Throughout this document, values are a machine-learned model's estimates of what the named functional would produce, not calculations or measurements. Some random noise has been added.

The ML-predicted HSE data give the total association energy (energy released when the vacancy and all dopants come together, all species neutral) for a vacancy whose nearest neighbours include one As and two B in diamond cubic Si (No. 227) as about 3.0 eV.
We consider the (Ag_{i} + Ru_{i}) complex in zinc-blende Si0.5Ge0.5 (F-43m, an ordered alloy), for which the ML-predicted HSE binding energy E_b for neutral defects (positive if bound) is 0.7 eV.
Our ML-predicted HSE estimate of the pair binding energy (isolated defects minus complex) for neutral pair from neutral constituents for S on Ge's site next to Si on Ge's site in diamond-cubic Ge (Fd-3m) is 0.5 eV.
[ML-predicted HSE] The binding energy of the complex (neutral defects, energy cost of separating the pair) for an indium substitutional complexed with a vanadium substitutional in Si (silicon) is about 2.1 eV.
What does ML-predicted HSE give for the E_bind (> 0 is attractive) for neutral pair from neutral constituents of the Cuᵢ-Cr_Si complex in zincblende SiGe (long-range-ordered alloy)? 1.98 eV.
ML-predicted HSE puts the E_bind (> 0 is attractive) for neutral pair from neutral constituents for a substitutional tellurium dopant adjacent to the hafnium interstitial (Te_Ge–Hf_i) in Ge at 0.9 eV.
In the ML-predicted HSE description of the vacancy-dopant cluster CSV in Si, the cluster binding energy (isolated neutral vacancy and dopants minus the neutral cluster) is about 3.5 eV.
We consider P_{Si}–Ag_{i} in Si, for which the ML-predicted HSE E_bind (isolated defects minus complex) for neutral defects is 0.17 eV.
Next is interstitial silver next to scandium on the silicon site (Ag_i–Sc_Si) in zinc-blende Si0.5Ge0.5 (ordered arrangement of the alloy atoms), where ML-predicted HSE puts the pairing energy for neutral defects (positive = bound) at 1.6 eV.
With ML-predicted HSE, the trap binding energy (last interstitial only, all species neutral, positive if trapped) for diamond cubic elemental silicon (Fd-3m) containing interstitial Co attached to a monovacancy with three B substituted in its first shell is 2.7 eV.
ML-predicted HSE puts the binding energy (positive if they attract) (between neutral defects) for a C–Mo defect pair (C_Ge–Mo_Ge) in Ge at about 1.01 eV.
For interstitial Ru trapped by a complex of one vacancy and one Ga on adjoining lattice sites in diamond cubic elemental silicon (Fd-3m), ML-predicted HSE gives the attachment energy (one extra neutral interstitial joining a neutral cluster, positive if bound) as about 3.8 eV.
In ML-predicted HSE, the binding energy (positive if they attract) (between neutral defects) associated with a vacancy–sodium defect pair (V<sub>Ge</sub>–Na<sub>i</sub>) in zinc-blende SiGe (an ordered alloy) is about 1.2 eV.
ML-predicted HSE predicts the binding energy (positive if they attract) (between neutral defects) for the (Ni_Ge + Cr_i) complex in α-Ge to be 2.29 eV.
Going by ML-predicted HSE, the trapping energy (energy released when the neutral cluster binds one more neutral interstitial) for an interstitial F atom attached to a vacancy decorated with one Se on adjacent substitutional sites in diamond-cubic Ge should be 1.5 eV.
Entry for the Cr_i defect attached to a vacancy decorated with three In on adjacent substitutional sites in diamond-cubic Ge (Fd-3m): ML-predicted HSE interstitial trapping energy (energy before capture minus energy after, neutral charge states throughout) = about 1.9 eV.
For La on Ge's site next to interstitial Cu in diamond-cubic Ge (Fd-3m), the ML-predicted HSE binding energy of the complex (positive = bound) for neutral defects is 1.7 eV.
